We used a machine-learned model to estimate what the named method would give for every value below; these are not calculations or measurements. Some random noise has been added.

The surrogate r2SCAN number for the separation energy per unit area (after relaxation, impurity kept on the side that minimizes the energy) of Sn(100)/V-ended cubic perovskite-type SrVO3(001) with a sheet density of 8.2e14 Cl atoms per cm² between film and substrate (remark: not checked against measurements) is 0.56 J/m².
Within the surrogate r2SCAN approximation, the interfacial work of separation (both surfaces relaxed, impurity retained by the one that binds it more strongly) for the Cu(001)-on-N-ended TaN(0001) (tungsten carbide structure) interface carrying 1.9e14 B atoms per square centimetre (remark: not checked against measurements) takes the value 2.03 J/m².
The surrogate r2SCAN functional places the relaxed adhesion energy (work per area to split the interface, minimized over which surface keeps the impurity) for rhenium trioxide-type ReO3(110) covered first with C at an areal density of 7.6 nm^-2 and then with Pt(111) (remark: not checked against measurements) at about 0.7 J/m2.
The impurity-modified work of separation that surrogate r2SCAN+rVV10 assigns to an overlayer of TiN(001) on RuSi(110) (caesium chloride structure) with an amount of Cl equivalent to 0.25 ML at the buried interface (remark: this method has passed no lab check, and failed one on pairs that react) is 0.9 J/m2.
Surrogate r2SCAN+rVV10 relaxed film-substrate work of separation for the In(101)/Hf-ended SrHfO3(101) (orthorhombic perovskite structure) boundary decorated with 6.0 atoms/nm² of B (remark: this method failed a lab check: a work of adhesion's change between two substrates): 0.78 J/m².
What does surrogate r2SCAN+rVV10 give for the relaxed separation work of NiAl(110) on anti-rutile-type Ti2N(110) with N at a dose of 1.3e15 cm^-2 between them (remark: this method has passed no lab check, and failed one on pairs that react)? 1.8 J/m².
